Machine-learning estimates for known or invented materials:

With ML-r2SCAN+rVV10, we obtain for a Pt5AlTe8(100) slab (C2) a specific surface energy of 0.42 J m-2. Calculations on a BaSb6(010) slab (Cmcm) with ML-DFT-r2SCAN yield a specific surface energy of 0.23 J m-2. Calculations on a NiMnSc6(11-20) slab (R3m) with ML-DFT-r2SCAN yield a specific surface energy of 1.27 J m-2. With ML-DFT (LDA), we obtain for a Pb9NiCu4Zn3Y3(10-1) slab (C2/m) a specific surface energy of 0.76 J m-2. Calculations on an In12CaNa6O22(11-23) slab (R3m) with ML-DFT-r2SCAN yield a specific surface energy of 1.06 J m-2. With ML-DFT-r2SCAN, we obtain for a NiHf3N(010) slab (Cmcm) a specific surface energy of 2.27 J m-2. Calculations on a CoV2Hf(102) slab (P4mm) with ML-DFT-r2SCAN yield a specific surface energy of 2.39 J m-2. With ML-DFT-r2SCAN, we obtain for the (001) surface of Sc2MgHf (Pmm2) a specific surface energy of 1.18 J m-2. Calculations on the (10-10) surface of Mo9Se11 (P63/m) with ML-DFT-r2SCAN yield a specific surface energy of 0.26 J m-2. Calculations on a Fe13Pd3(131) slab (Amm2) with ML-DFT-r2SCAN yield a specific surface energy of 2.14 J m-2. With ML-DFT-r2SCAN, we obtain for the (100) surface of Na7Ti12O28 (Pm) a specific surface energy of 0.70 J m-2. Calculations on a Ta2BaO6(110) slab (P4_2/mnm) with ML-DFT-r2SCAN yield a specific surface energy of 0.83 J m-2.